Estimated by a model fitted to DFT

compound	theory	work of separation [J/m²]
Fm-3m Co2FeAl(110) on Fm-3m Ag(110)	ML-predicted r2SCAN+rVV10	2.69